Values estimated by a neural network for known or invented materials.

ML-r²SCAN+rVV10 predicts that La(001) on Ca-ended CaZrO3(010) (orthorhombic perovskite structure) (remark: this method failed a lab check) has a reversible work per unit area to separate the interface into two free surfaces of 1.3 J m⁻².

ML-r²SCAN+rVV10 gives F-43m CdSe(110) on Fm-3m KH(100) (remark: this method failed a lab check) a work per unit area to separate the interface into two free surfaces of 0.5 J m⁻².

ML-r²SCAN+rVV10 predicts that C32H20Co2Br2O8 (C2/m) has an electron band mass of 7 m0.

ML-r²SCAN with HSE06's shift predicts that melt-quenched amorphous Hf29.4La4.7Zr1.8O53.9N10.3 (remark: a learned potential made the glass; this method failed a lab check) has an estimated Tauc optical gap of 4.0 eV.

ML-DFT (r2SCAN) predicts that RhPt2 (Cmcm) has a ρ(300 K) of 11 μΩ-cm.

ML-r²SCAN+rVV10 gives AuSn2P3 (Cc) a compression modulus of 73 GPa.

ML-DFT (r2SCAN) gives Zr2AlSi4SbTe (P1) a shear modulus G of 69 GPa.

ML-DFT (r2SCAN) predicts that YCuAl (P21/c) has an ω_p of 2.9 eV.